Q: What does ML-r2SCAN+rVV10 give for CdCa<sub>2</sub>P<sub>2</sub> (Cmc2<sub>1</sub>)?
A: The hole mass (along c) is 0.9 m_e.